Surrogate-model predictions

Task: estimate the estimated r2SCAN result for diffusion of O-site Br via O vacancies in monoclinic HfO2 (No. 14) (q=+1).
Answer: migration barrier 2.97 eV